{"compound": "AlIrMg", "space_group": "P4/nmm, No. 129", "method": "ML-DFT (r2SCAN)", "volume [Å³ per atom]": 16.2}
{"compound": "delafossite PtCoO2(0001)/hexagonal NbN(10-11) interface", "method": "ML-r²SCAN+rVV10", "contact potential [eV]": 1.54}